{"compound": "GaLa3N2", "space_group": "P63/mmc, No. 194", "system": "neutral point defect V_Ga, Ga-rich", "method": "ML-r2SCAN", "defect formation enthalpy ΔH_f [eV]": 1.37}
{"compound": "K2MgZrMo4O16", "space_group": "C2/m", "system": "(100) surface", "method": "ML-r²SCAN+rVV10", "ionization potential [eV]": 6.80}
{"compound": "BiMo2O7", "space_group": "P4/nbm, No. 125", "system": "(201) slab", "method": "ML-r2SCAN", "E_vac − E_F [eV]": 5.19}
{"compound": "pyrochlore thulium stannate", "method": "ML-r2SCAN", "shear modulus μ [GPa]": 108}
{"compound": "BeAlSbSe", "space_group": "R3m, No. 160", "method": "ML-r²SCAN+rVV10", "lattice contribution to the thermal conductivity at room temperature (directional average, single isotope per element, r2SCAN + BTE) [W/(m K)]": 31.1}
{"compound": "LaYMg4ZrN6", "space_group": "P-1, No. 2", "method": "ML-r2SCAN", "ΔH_f [eV atom⁻¹]": -1.29}
{"compound": "ZnS1−xTex (x = 0.875)/In0.375Al0.125Ga0.5As grown on Al0.3125Ga0.6875Sb(001)", "method": "ML-HSE06 + SOC", "remark": "this method failed a lab check", "CBO (In0.375Al0.125Ga0.5As − ZnS0.125Te0.875) [eV]": -1.10}
{"compound": "MnV3O9", "space_group": "Cc", "method": "ML-HSE06", "clamped-ion dielectric permittivity ε(∞)": 4.04}
{"compound": "LaSn2", "space_group": "Cmmm, No. 65", "system": "(151) slab", "method": "ML-r2SCAN", "E_vac − E_F [eV]": 3.44}
{"compound": "Zn3TeSe2", "space_group": "Cc", "method": "ML-HSE06+D3", "estimated VBM–CBM gap [eV]": 2.29}
{"compound": "RhSn2/CdTe (110) metal-semiconductor junction", "method": "ML-r2SCAN", "γ_int [J/m2]": 0.76}
{"compound": "MgZn2BeO4", "space_group": "I-42m, No. 121", "system": "at 300 K", "method": "ML-r2SCAN", "lattice thermal conductivity without isotope scattering [W/(m K)]": 29.3}